This document contains no calculations or measurements, only machine-learned estimates of what each named method would give. Some random noise has been added.

Result for a vacancy decorated with two Te and one Sn on adjacent substitutional sites in diamond-cubic Ge (Fd-3m), ML-predicted HSE06 hybrid DFT level, total binding energy (neutral cluster relative to all its separate neutral parts, positive if bound): about 5.1 eV.
The ML-predicted r2SCAN+rVV10 value of the interfacial work of separation (both surfaces relaxed, impurity retained by the one that binds it more strongly) for a film of TiAl (101) on HfO2 (110) (polar orthorhombic hafnia type) with Cl at a dose of 8.9e14 cm^-2 at the interface (remark: this method failed a lab check: a work of adhesion's change between two substrates) is 1.0 J/m².
The short answer is that the ML-predicted HSE06 hybrid DFT binding energy (positive if they attract) (between neutral defects) for a Sn-for-Hf substitution next to an O vacancy in ferroelectric orthorhombic hafnium dioxide is 0.9 eV.
We report the ML-predicted HSE06 hybrid DFT interstitial trapping energy (energy before capture minus energy after, neutral charge states throughout) for H at an interstitial site bound to the Mg3V cluster in diamond cubic Si (Fd-3m) as 2.23 eV.
Q: What is the ML-predicted HSE06 hybrid DFT association energy (energy cost of separating the pair) for neutral pair from neutral constituents for Li on Ge's site next to Ta on Ge's site in diamond-cubic Ge (Fd-3m)? A: about 2.4 eV.
The ML-predicted HSE06 hybrid DFT data give the binding energy (energy released on pairing) for neutral pair from neutral constituents for the zinc-fluorine pair (Zn_i–F_i) in C-type Sc2O3 as 4.4 eV.
System: Au (111)/rhombohedral trifluoride-structured AlF3 (01-12) with S at a coverage of 0.60 ML between film and substrate (remark: not checked against measurements); functional: ML-predicted r2SCAN meta-GGA; work of separation (relaxed, with the impurity staying on whichever surface gives the lower energy): about 0.1 J/m².
If ML-predicted r2SCAN meta-GGA is used for interstitial Pt at the boundary between SiGe (110) and a film of PtSi (remark: an idealized interface), the resulting interfacial segregation energy is about -2.0 eV.
The ML-predicted HSE06 hybrid DFT functional places the binding energy Eb for neutral pair from neutral constituents (energy released on pairing) for chromium in an interstitial position neighboring iron in an interstitial position (Cr_i–Fe_i) in diamond-cubic Ge (Fd-3m) at about 2.35 eV.
Checked the ML-predicted HSE06 hybrid DFT binding energy (positive if they attract) (between neutral defects) for Se on P's site next to interstitial Ni in zinc-blende InP (F-43m) and got 0.25 eV.
For a layer of Sn (100) on a substrate of zircon-structured ZrSiO4 (100) with 3/4 ML of H sandwiched between them (remark: this method failed a lab check: a work of adhesion's change between two substrates), the work of separation after relaxation expected from ML-predicted r2SCAN+rVV10 is about 0.64 J/m².
This section concerns the phosphorus-vacancy pair (PO–VZn) in InGaZnO4 (P2/m, an ordered alloy), whose association energy (positive if bound) for neutral pair from neutral constituents in ML-predicted HSE06 hybrid DFT is 3.98 eV.
Q: What is the ML-predicted HSE06 hybrid DFT complex binding energy (energy cost of separating the pair) for neutral defects for the Cr–Cr complex (Cr_Ge–Cr_i) in zinc-blende Si0.5Ge0.5 (an ordered alloy)? A: 2.79 eV.
Evaluating the interfacial work of separation (both surfaces relaxed, impurity retained by the one that binds it more strongly) for an interface holding Si impurities at 8.5e14 cm⁻² between Ru (0001) and fluorite-structured SrF2 (110) (remark: this method failed a lab check: a work of adhesion's change between two substrates) with ML-predicted r2SCAN+rVV10 gives about 0.5 J/m².
With ML-predicted HSE06 hybrid DFT, the binding energy of the complex (positive means attraction) for neutral pair from neutral constituents for interstitial Na next to interstitial W in rutile SnO2 (P42/mnm) is about 0.3 eV.
